* monoclinic F7 P1 Pb2 [C2/c]: ML-r2SCAN shifted to the HSE06 gap direct absorption edge (α = 1 μm⁻¹) 6.21 eV
* Nb3SeCl7 [P-3m1]: ML-r2SCAN+rVV10 shifted to the HSE06 gap direct absorption edge (α = 1 μm⁻¹) 1.53 eV
* MgGe2O4 [P-1]: ML-r2SCAN+U shifted to the HSE06 gap direct absorption edge (α = 1 μm⁻¹) 3.87 eV
* tetragonal Ag2 Mg1 Sn1 Te4 [I$\bar{4}$2m]: ML-r2SCAN+rVV10 shifted to the HSE06 gap direct absorption edge (α = 1 μm⁻¹) 0.85 eV
* monoclinic H9 I3 N8 O2 Te1 [P2$_1$]: ML-r2SCAN+rVV10 shifted to the HSE06 gap direct absorption edge (α = 1 μm⁻¹) 2.70 eV
* monoclinic B3 Ge1 N1 O8 Pb3 [P2$_1$/c]: ML-r2SCAN shifted to the HSE06 gap direct absorption edge (α = 1 μm⁻¹) 4.21 eV
* tetragonal Al4 Ba1 Bi2 O12 [I4/m]: ML-r2SCAN shifted to the HSE06 gap direct absorption edge (α = 1 μm⁻¹) 3.79 eV
* tetragonal C$_{10}$H$_{18}$O$_2$ [P4/mmm]: ML-r2SCAN+rVV10 shifted to the HSE06 gap direct absorption edge (α = 1 μm⁻¹) 6.41 eV
* trigonal Mo4 O13 Tl2 [P31c]: ML-r2SCAN+U shifted to the HSE06 gap direct absorption edge (α = 1 μm⁻¹) 3.53 eV
* monoclinic Rb2 Sn1 Te4 Th1 [P2/m]: ML-r2SCAN+rVV10 shifted to the HSE06 gap direct absorption edge (α = 1 μm⁻¹) 2.17 eV
* monoclinic Cu2 In1 Se6 Ta1 [P2$_1$/c]: ML-r2SCAN shifted to the HSE06 gap direct absorption edge (α = 1 μm⁻¹) 0.93 eV
* monoclinic O11 Sr1 Zr5 [P2$_1$/c]: ML-r2SCAN shifted to the HSE06 gap direct absorption edge (α = 1 μm⁻¹) 5.76 eV